Learned estimates of DFT results for real and hypothetical materials (not first-principles results).

Sc5Pt2Ga5 (C2/m) by ML-r²SCAN => resistivity ρ at 300 K 60 μΩ-cm